compound; space group; method; bulk modulus B0 [GPa]
MnCo2FeAl4; R-3m; ML-r2SCAN meta-GGA; 136
Al1 Cd1 Na1 P2; #10; ML-r2SCAN+rVV10; 51.8
Bi1 O6 Ti2 Tl1; #26; ML-r2SCAN meta-GGA; 71
As1 Te5 Zr4; #166; ML-r2SCAN meta-GGA; 31.8
Cs4 Ge8 O20 U1; #37; ML-r2SCAN+U; 45.4
Ba2 In1 S5 Zr1; #36; ML-r2SCAN+rVV10; 49.0
NaYZn2Se4; P-3m1; ML-r2SCAN+rVV10; 48.8
Ag1 H2 Nb1 Ta1 Tl1; #1; ML-r2SCAN meta-GGA; 126
In1 Sc1 Zn1; #194; ML-r2SCAN meta-GGA; 78
Rb3Li2Hf2Zr3S10; R-3m; ML-r2SCAN+rVV10; 64
Ir1 Sc1 Ti1; #139; ML-r2SCAN meta-GGA; 135
Cu4 La1 Si3; #123; ML-r2SCAN meta-GGA; 119
Rb2Si4O9; P63/m; ML-r2SCAN meta-GGA; 107
Ge21 Hf3 N32; #71; ML-r2SCAN meta-GGA; 241
Cu12 Ni8 P10 Sc3 Ti2; #164; ML-r2SCAN meta-GGA; 163
Al1 As2 Ba1 Fe1 Li2 P1; #59; ML-r2SCAN meta-GGA; 53
Ge6 Hf2 N12 Ti1; #8; ML-r2SCAN meta-GGA; 170
Bi17 Br1 Cd1 Sb6 Se35; #6; ML-r2SCAN+rVV10; 29.2
As2 C1 Sc6; #14; ML-DFT (PBEsol); 85
Cu4 Ge2 Sn2 Tb3; #40; ML-r2SCAN meta-GGA; 96
Tl(IO3)3; R-3; ML-r2SCAN+rVV10; 34.5
Cu2 Ge3 O8; #121; ML-r2SCAN+U; 150
K2 S11; #5; ML-r2SCAN+rVV10; 12.4
Au1 Ga2 Si1 Sr1; #44; ML-r2SCAN meta-GGA; 74